Predictions of a model fitted to DFT for possibly hypothetical materials (not calculations).

KMgCeCl6 (Pmmn) by ML-r2SCAN+U shifted to the HSE06 gap → double refraction at long wavelengths 0.028